Learned estimates of DFT results for known or invented materials:

Q: What does ML-HSE06 give for a N substitutional on S in cubic magnesium sulfide (MgS) in Fm3̄m (remark: further charges may be stable)?
A: The (1+/0) thermodynamic transition level above the valence band edge is 0.56 eV.